ML estimates for possibly hypothetical materials (not simulated directly)

When Ag alloyed with Ga (T = 550 K) is calculated with ML-r2SCAN, the free energy of solute segregation to grain boundaries is -0.19 eV.
We ran ML-r2SCAN on Sb in Cu at 750 K and found that its free energy of solute segregation to grain boundaries is -0.71 eV.
We ran ML-r2SCAN on Zr in Pt at 650 K and found that its free energy of solute segregation to grain boundaries is -0.17 eV.
We ran ML-r2SCAN on B in Ta at 500 K and found that its free energy of solute segregation to grain boundaries is -2.65 eV.
We ran ML-r2SCAN on Pd alloyed with Rh (T = 650 K) and found that its free energy of solute segregation to grain boundaries is -0.11 eV.
When Co alloyed with P (T = 550 K) is calculated with ML-r2SCAN, the free energy of solute segregation to grain boundaries is -0.88 eV.
When Fe solute in hcp Co at 700 K is calculated with ML-r2SCAN, the free energy of solute segregation to grain boundaries is -0.13 eV.
When Cu alloyed with Sc (T = 650 K) is calculated with ML-r2SCAN, the free energy of solute segregation to grain boundaries is -0.81 eV.
We ran ML-r2SCAN on Pd alloyed with Hf (T = 750 K) and found that its free energy of solute segregation to grain boundaries is 0.00 eV.
When Au alloyed with Sn (T = 850 K) is calculated with ML-r2SCAN, the free energy of solute segregation to grain boundaries is -0.32 eV.
When Sn solute in hcp Co at 600 K is calculated with ML-r2SCAN, the free energy of solute segregation to grain boundaries is -0.56 eV.
When Ag alloyed with Fe (T = 500 K) is calculated with ML-r2SCAN, the free energy of solute segregation to grain boundaries is -0.10 eV.
When Ag alloyed with Ga (T = 500 K) is calculated with ML-r2SCAN, the free energy of solute segregation to grain boundaries is -0.19 eV.
We ran ML-r2SCAN on Pt alloyed with Pb (T = 750 K) and found that its free energy of solute segregation to grain boundaries is -0.55 eV.
We ran ML-r2SCAN on Ca in Co at 750 K and found that its free energy of solute segregation to grain boundaries is -1.47 eV.
We ran ML-r2SCAN on W in Al at 550 K and found that its free energy of solute segregation to grain boundaries is -0.36 eV.
When Ga in Ag at 700 K is calculated with ML-r2SCAN, the free energy of solute segregation to grain boundaries is -0.19 eV.
When Ti alloyed with La (T = 750 K) is calculated with ML-r2SCAN, the free energy of solute segregation to grain boundaries is -0.42 eV.
When Ni alloyed with Hg (T = 600 K) is calculated with ML-r2SCAN, the free energy of solute segregation to grain boundaries is -0.80 eV.
We ran ML-r2SCAN on Co alloyed with S (T = 500 K) and found that its free energy of solute segregation to grain boundaries is -1.08 eV.
We ran ML-r2SCAN on Ni alloyed with Ru (T = 650 K) and found that its free energy of solute segregation to grain boundaries is -0.23 eV.
When Hf in Cu at 650 K is calculated with ML-r2SCAN, the free energy of solute segregation to grain boundaries is -0.84 eV.
When Bi in Cu at 750 K is calculated with ML-r2SCAN, the free energy of solute segregation to grain boundaries is -1.02 eV.
We ran ML-r2SCAN on Ni alloyed with Zr (T = 700 K) and found that its free energy of solute segregation to grain boundaries is -1.13 eV.